{"formula": "C7H16N2O", "sg": "P21212", "xc": "ML-r2SCAN+rVV10", "mean electron mass [m_e]": 2.17}
{"formula": "CsLu5U2ZnO15", "sg": "P-1", "xc": "ML-r2SCAN", "mean electron mass [m_e]": 28}
{"formula": "triclinic Rb10Mg2Ni3Pb5O20", "sg": "No. 1", "xc": "ML-r2SCAN+U", "mean electron mass [m_e]": 0.56}
{"formula": "monoclinic Na3Al(PO4)2", "sg": "No. 12", "xc": "ML-r2SCAN", "mean electron mass [m_e]": 0.50}
{"formula": "monoclinic Mo2Sb3O8", "sg": "No. 12", "xc": "ML-r2SCAN", "mean electron mass [m_e]": 0.95}
{"formula": "monoclinic Na3AgPu2S6", "sg": "No. 12", "xc": "ML-r2SCAN", "mean electron mass [m_e]": 12.0}
{"formula": "Ho2Si6Te3S15", "sg": "P-3m1", "xc": "ML-r2SCAN+rVV10", "mean electron mass [m_e]": 0.91}
{"formula": "triclinic Cs4ScTlPbS2Br8", "sg": "No. 1", "xc": "ML-r2SCAN+rVV10", "mean electron mass [m_e]": 1.58}
{"formula": "Y3Ga5O12 garnet", "xc": "ML-r2SCAN, without spin-orbit coupling, over all directions", "mean electron mass [m_e]": 0.37}
{"formula": "NaCl", "sg": "P63mc", "xc": "ML-r2SCAN", "mean electron mass [m_e]": 0.44}
{"formula": "C16H20BrP", "sg": "P21", "xc": "ML-r2SCAN+rVV10", "mean electron mass [m_e]": 5.0}
{"formula": "ZnAlSbTe", "sg": "I212121", "xc": "ML-r2SCAN+rVV10", "mean electron mass [m_e]": 0.206}
{"formula": "triclinic AgCr2O6", "sg": "No. 2", "xc": "ML-r2SCAN+U", "mean electron mass [m_e]": 4.8}
{"formula": "monoclinic NpICl3", "sg": "No. 11", "xc": "ML-r2SCAN+rVV10", "mean electron mass [m_e]": 12.5}
{"formula": "ScInO2Br2", "sg": "R3", "xc": "ML-r2SCAN+U+rVV10", "mean electron mass [m_e]": 0.55}
{"formula": "orthorhombic Ba4Sr2I3O3F3", "sg": "No. 67", "xc": "ML-r2SCAN+rVV10", "mean electron mass [m_e]": 0.59}
{"formula": "NaYGaSbO6", "sg": "Pc", "xc": "ML-r2SCAN+rVV10", "mean electron mass [m_e]": 0.41}
{"formula": "monoclinic SrCd2Te2O7", "sg": "No. 5", "xc": "ML-r2SCAN, without spin-orbit coupling, over all directions", "mean electron mass [m_e]": 1.57}
{"formula": "orthorhombic GdWN3", "sg": "No. 33", "xc": "ML-r2SCAN", "mean electron mass [m_e]": 0.82}
{"formula": "Li3NbPo3Se", "sg": "R3m", "xc": "ML-r2SCAN+rVV10", "mean electron mass [m_e]": 1.16}
{"formula": "triclinic ordered Al1.2Ga0.8Zn0.4Hg0.6O4", "sg": "No. 1", "xc": "ML-HSE06 with spin-orbit coupling where it matters, over all directions", "mean electron mass [m_e]": 0.37}
{"formula": "orthorhombic SrEr2S4", "sg": "No. 62", "xc": "ML-r2SCAN", "mean electron mass [m_e]": 0.52}
{"formula": "cubic FrCs3HCBr6", "sg": "No. 225", "xc": "ML-r2SCAN", "mean electron mass [m_e]": 3.6}
{"formula": "SrMn3Ag6Sb2S12", "sg": "P21/c", "xc": "ML-r2SCAN", "mean electron mass [m_e]": 0.45}